## RbNdPdO$_{3}$ (C2/m, no. 12)
ML-GW (G0W0 from r2SCAN) results
remark: 4f levels left out
predicted electronic band gap: 2.21 eV

## Rb$_{2}$W$_{3}$O$_{9}$(SeO$_{3}$) (P2$_{1}$/c, no. 14)
ML-r²SCAN results
predicted electronic band gap: 3.07 eV

## Nb6VCuRu5Pt4 (P1)
ML-r²SCAN results
bulk modulus K: 248 GPa

## NbAs(103)/SnS(100) contact
ML-r2SCAN+rVV10 with HSE06 band edges results
remark: this method failed a lab check
electron Schottky barrier: 0.74 eV

## Cu$_{2}$HgSiTe$_{2}$Se$_{2}$(100) (C2, no. 5), from the bulk band edges
ML-HSE06 results
ionization potential: 4.96 eV

## ordered Ba$_{0.5}$Ca$_{0.5}$Pd$_{4}$B (P6/mmm, no. 191)
ML-HSE06 results
predicted electronic band gap: 0.00 eV

## ZrGe2 (I4/mmm), (001) surface
an ML model of the study of adsorption in HSE06+D4 (starting from r2SCAN's structures) results
energy change on oxygen adsorption using the HSE06 hybrid functional with Grimme's D4 dispersion: -0.08 eV

## BaMnO$_{2}$Se (Cmcm, no. 63)
ML-r²SCAN results
rigidity modulus: 23.1 GPa

## amorphous Ta$_{2}$O$_{5}$-Al$_{2}$O$_{3}$-SiO$_{2}$ (molar ratio 36.4:33.1:30.5)
ML-r2SCAN+rVV10 results
remark: a learned potential made the glass
E: 94 GPa

## Sr2Ca(BO3)2 (C2/m), (20-1) surface, from the bulk band edges
ML-HSE06 results
ionization potential: 6.81 eV

## SrO (P6$_{3}$/mmc, no. 194), $\mathrm{V_{O}}$, in the growth environment that most promotes this defect
ML-r2SCAN with HSE06 band edges results
remark: further charges may be stable
midgap formation energy: -0.41 eV

## PtSn$_{4}$/AlN(000$\bar{1}$)
ML-r²SCAN results
γ$_{int}$: 1.82 J/m^2

## CeYCu$_{2}$O$_{2}$S$_{2}$ (P4mm, no. 99)
ML-r2SCAN+U results
remark: without LO-TO splitting
top zone-centre optical mode: 505 1/cm

## Sc$_{2}$C(0001)/Pr$_{2}$O$_{2}$S(01$\bar{1}$1) contact
ML-r2SCAN+rVV10 with HSE06 band edges results
remark: this method failed a lab check; 4f levels left out
electron Schottky barrier: 0.45 eV

## VAsO2 (I213), (110) surface
an ML model of the study of adsorption in HSE06 (starting from r2SCAN's structures) results
HSE06 adsorption energy of H: -0.44 eV

## andalusite (Al$_{2}$SiO$_{5}$), $\mathrm{Er_{Al}}$, in the growth environment that most promotes this defect
ML-r2SCAN with HSE06 band edges results
remark: further charges may be stable
midgap formation energy: 1.93 eV

## SrNb$_{2}$O$_{6}$ (Amm2, no. 38)
ML-r²SCAN results
bulk modulus K: 158 GPa

## amorphous Si$_{0.88}$Zr$_{0.12}$O$_{0.96}$N$_{0.69}$
ML-r²SCAN results
remark: a learned potential made the glass
ε(0): 7.29

## CVPt2 (Fm-3m), (110) surface
ML-RPBE results
CO adsorption energy (RPBE): -1.34 eV

## TaWO4 (P2/c)
ML-r²SCAN results
ΔH$_{f}$: -2.46 eV per atom

## PrCd (110) [Pm-3m]/Cu2ZnGeS4 (001) [I-42m]
ML-r2SCAN+rVV10 with HSE06 band edges results
remark: this method failed a lab check; 4f levels left out
electron Schottky barrier: 0.77 eV

## ordered Hg$_{0.5}$Mg$_{0.5}$O (C2/m, no. 12)
ML-HSE06 results
predicted electronic band gap: 3.15 eV

## Co4Ni15Ga (P4/mmm), (001) surface
ML-RPBE results
CO adsorption energy (RPBE): -1.35 eV

## 1L MoTe$_{2}$ in contact with Mo(111)
ML-r2SCAN+rVV10 with HSE06 band edges results
remark: this method failed a lab check
electron Schottky barrier: 0.63 eV